Machine-learning estimates, not calculations

Pd2Si(10-10) (P-62m) on top of RuO2(100) (P4_2/mnm) was studied in ML-estimated r2SCAN+rVV10, where its ideal work of separation (W_sep) equals 2.3 J/m². TaRu(101) (P4/mmm) on top of CuAlO2(11-20) (R-3m) was studied in ML-estimated r2SCAN+rVV10 (remark: this method failed a lab check: work of separation), where its ideal work of separation (W_sep) equals 2.5 J/m². PtTe2(0001) (P-3m1) on top of Pt(100) (Fm-3m) was studied in ML-estimated r2SCAN+rVV10, where its ideal work of separation (W_sep) equals 2.3 J/m². RbTmS2(10-11) (R-3m) on top of Nd2O2Se(01-11) (P-3m1) was studied in ML-estimated r2SCAN+rVV10, where its ideal work of separation (W_sep) equals 0.9 J/m². MoS2(0001) (R3m) on top of Ag2ZnSnS4(001) (I-42m) was studied in ML-estimated r2SCAN+rVV10, where its ideal work of separation (W_sep) equals 0.4 J/m². Within ML-estimated r2SCAN+rVV10, R-3c LaCuO3(11-20) on P63/mmc Mg(0001) is found to have an ideal work of separation (W_sep) of 5.6 J/m². Within ML-estimated r2SCAN+rVV10, TaRu(101) (P4/mmm) on top of BaAg5(10-10) (P6/mmm) is found to have an ideal work of separation (W_sep) of 2.7 J/m². Nb2GaC(0001) (P6_3/mmc) on top of CdSe(10-10) (P6_3mc) was studied in ML-estimated r2SCAN+rVV10 (remark: this method failed a lab check: work of separation), where its ideal work of separation (W_sep) equals 2.2 J/m².